Estimated by a model fitted to DFT

Ho (10-11) on top of CsAu (110)
functional: ML-estimated r²SCAN+rVV10
remark: this method failed a lab check: work of separation
interface separation energy: 1.19 J m-2